Compound & Functional & Remark & Mean bond length [Å] \\
\hline
melt-quenched amorphous 79SiO2–18.5MgO–2.6La2O3 (mol%) & ML-r²SCAN+rVV10 & a learned potential made the glass & 1.77 \\